At the ML-r²SCAN with HSE06 band edges level, a tungsten interstitial in W4La2O15 (P2_1/c, no. 14) (under the most favorable growth conditions for the defect) (remark: further charges may be stable) shows a ΔHf (EF = E_VBM + Eg/2) of 2.6 eV.
At the ML-r²SCAN+rVV10 level, Cd2ErNaSe2SO(10-14) (R-3m, no. 166) shows a surface energy per unit area of 0.6 J m⁻².
According to ML-hybrid DFT (HSE06), non-crystalline Ga–Mg–O–N (25.9 at.% Ga, 20.3 at.% Mg, 43 at.% O and 10.8 at.% N) (remark: a learned potential made the glass) has a predicted Eg including tail states of 3.4 eV.
According to ML-DFT (r2SCAN), Bi-doped W at 400 K has a free energy change per solute atom on segregation from the bulk to grain boundaries of -2.3 eV.